Machine-learning estimates (not calculations)

| Crystal | Theory | Remark | Unrelaxed work of separation [J/m²] |
|---|---|---|---|
| crystalline MoBa–amorphous Al₂O₃ interface | ML-DFT-r2SCAN | a learned potential made the glass | 2.43 |